# Neural-network predictions (not calculations)

When Al2Si3Hg4Ru9 (Immm) is calculated with ML-r2SCAN (remark: probably metallic, and in good metals electrons carry most of the heat), the κL,min is 0.86 W/m·K.
When IrSiSe (P4/nmm) is calculated with ML-r2SCAN, the κL,min is 0.787 W/m·K.
When Ti2NiPt (P4/mmm) is calculated with ML-r2SCAN (remark: probably metallic, and in good metals electrons carry most of the heat), the κL,min is 0.97 W/m·K.
We ran ML-r2SCAN on CrIr3 (Pm-3m) (remark: probably metallic, and in good metals electrons carry most of the heat) and found that its κL,min is 1.21 W/m·K.
We ran ML-r2SCAN on Ba2HfIn3 (Cm) (remark: probably metallic, and in good metals electrons carry most of the heat) and found that its κL,min is 0.354 W/m·K.
When Sr3W2O9 (C2/c) is calculated with ML-r2SCAN, the κL,min is 1.07 W/m·K.
When Sr2Ca6RhPt (Fm-3m) is calculated with ML-r2SCAN (remark: probably metallic, and in good metals electrons carry most of the heat), the κL,min is 0.404 W/m·K.
When Bi3CS2 (Immm) is calculated with ML-r2SCAN (remark: probably metallic, and in good metals electrons carry most of the heat), the κL,min is 0.424 W/m·K.